Surrogate-model predictions

According to surrogate r2SCAN+rVV10, Pt2Si3(0001) on an InN(10-10) substrate (remark: this method failed a lab check: work of separation) has a work of separation of 2.52 J/m².

According to surrogate r2SCAN+rVV10, Cu2ZnSiTe4(001) on an AlAs(110) substrate has a work of separation of 0.53 J/m².

According to surrogate r2SCAN+rVV10, Nb3Al2C(110) on a tetragonal HfO2(100) substrate (remark: this method failed a lab check: work of separation) has a work of separation of 1.96 J/m².

According to surrogate r2SCAN+rVV10, In(110) on a rhombohedral Al2O3(0001) substrate (remark: this method failed a lab check: work of separation) has a work of separation of 0.92 J/m².

At the surrogate r2SCAN+rVV10 level, a film of Be(0001) on SiO2(001) (α-cristobalite type) (remark: this method failed a lab check: a work of adhesion's change between two substrates) shows a work of separation of 1.8 J/m².

At the surrogate r2SCAN+rVV10 level, Cu(100) on a LaRh2(110) substrate shows a work of separation of 3.13 J/m².

At the surrogate r2SCAN+rVV10 level, LuPd(110) on a NiB(110) substrate shows a work of separation of 3.31 J/m².

At the surrogate r2SCAN+rVV10 level, LaRh2(100) on an Au(100) substrate shows a work of separation of 2.82 J/m².